Estimates from a network trained on simulations for known or invented materials.

[ML-r2SCAN] monoclinic CrSi3BiTe7 (space group Cm, #8) (remark: without LO-TO splitting): ω_max(Γ) = 448 cm⁻¹
[ML-r2SCAN] Mn3ZnGa4Co4Te4S12 (space group I-4) (remark: without LO-TO splitting): ω_max(Γ) = 348 cm⁻¹